Estimates, from a fitted model

Columns: ML-estimated shear modulus [gigapascals]; ML-estimated characteristic Debye temperature [kelvin]; ML-estimated bulk modulus [gigapascals]; ML-estimated formation enthalpy [eV/atom]
La16Si2Ir5, 20.1, 170, 49.5, -0.61
CaZn4Sn2As6, 33.0, 270, 61, -0.37
Zr2Nb6NiAs5, 88, 410, 168, -0.80
In0.94Sb0.06 (I4/mmm, #139), 8.4, 120, 40.9, -0.04
In3Fe3Tc2, 55, 300, 125, 0.02
TiHfInH0.6C0.4, 71, 320, 123, -0.56
N3Si0.22Ge0.78C2, 31.7, 450, 48.9, 0.21
Ba2Co(AsO4)2·2H2O, 26.4, 330, 54, -1.8
LuBC, 94, 430, 156, -0.64
LiCdGaSe3, 17.5, 230, 44.2, -0.9
GeC1.017Al0.0034Co0.0115, 151, 710, 183, 0.17
Cr2InC, 79, 440, 165, -0.08
V0.25Nb0.75, 38.4, 280, 162, -0.03
Ba3Dy6ZrAl6O23, 86, 500, 154, -3.7
Ti6GaSiRu4, 88, 440, 193, -0.69
Sn5Te4, 18.8, 180, 35.4, -0.25
CoAgP, 54, 320, 134, -0.24
LaMgSi, 42.4, 330, 60, -0.62
Sm2Sn0.1Ti1.9O7, 93, 520, 194, -3.6
Y0.99Ce0.01PO4, 64, 570, 146, -3.4
BaZrSn2S5, 23.5, 240, 40.5, -1.3
VI5, 5.8, 100, 10.1, -0.35
FeCoPd (Fm-3m, #225), 60, 350, 173, -0.10
NZr2, 85, 420, 164, -1.4
Gd0.4Pr0.6YO3, 70, 430, 147, -3.8
KB5.63Zr0.04 (Pm-3m, #221), 92, 820, 125, -0.17
YCo4.55Fe0.45, 51, 350, 131, -0.17
Ba6NbBi5P6O31, 29.7, 300, 58, -2.6
Pr4FeI, 15.6, 160, 38.2, -0.48
Ti2AlC0.6N0.4, 121, 720, 153, -0.9
Tl2As8O13, 14.5, 220, 25.0, -1.3
Li2Mn3F8, 29.9, 440, 74, -3.0